{"compound": "BaFeAs2", "space_group": "Cmcm", "system": "(010) surface", "method": "ML-RPBE", "RPBE adsorption energy of H [eV]": -0.16}
{"compound": "Pt₃In(112) surface", "space_group": "I4/mmm", "method": "ML-RPBE", "RPBE adsorption energy of S [eV]": -1.21}